ML estimates for known or invented materials (not simulated directly):

1. CaLa2Y2Zn8Ge2P4 in P63/mmc: ML-r2SCAN rigidity modulus 53 GPa
2. CrCo2Ge2 in P-6m2, hexagonal: ML-r2SCAN rigidity modulus 67 GPa